Output of a DFT surrogate for possibly hypothetical materials (not first-principles results)

With ML-r2SCAN+rVV10, we obtain for non-crystalline Ca–As–Sb (69 at.% Ca, 16 at.% As and 15 at.% Sb) (remark: a learned potential made the glass) a formation energy of -0.70 eV/atom.
Calculations on glassy Ge–Si–Te (2 at.% Ge, 35 at.% Si and 63 at.% Te) with ML-r2SCAN+rVV10 (remark: a learned potential made the glass) yield a formation energy of 0.03 eV/atom.
Calculations on amorphous Bi75Nb14Si11 oxide with ML-r2SCAN+rVV10 (remark: a learned potential made the glass) yield a formation energy of -1.82 eV/atom.
Calculations on amorphous In56N44 oxide with ML-r2SCAN+rVV10 (remark: a learned potential made the glass) yield a formation energy of -1.56 eV/atom.